{"compound": "lanthanum oxide", "space_group": "P3̄m1, No. 164", "system": "temperature: 300", "method": "ML-r2SCAN", "isotopically pure average lattice thermal conductivity at 300 K (r2SCAN, BTE) [W m⁻¹ K⁻¹]": 4.1}
{"compound": "amorphous Hf69Si22Y9 oxide", "method": "ML-r²SCAN with HSE06's shift", "remark": "a learned potential made the glass; this method failed a lab check", "predicted band gap energy by the Tauc method [eV]": 5.69}